Values estimated by a neural network (not simulated directly):

ML-DFT (r2SCAN) run on cubic Cu₂InMg [Fm3̄m, no. 225], magnesium–copper anti-site defect pair, charge: 0 finished: energy to exchange two nearby atoms = 0.67 eV